Estimates, from a fitted model

# ML-estimated atomic volume Ω [Å³]; ML-estimated ΔH_f [eV per atom]
KDyU₃Cu₃O₁₄ | 13.39, -2.7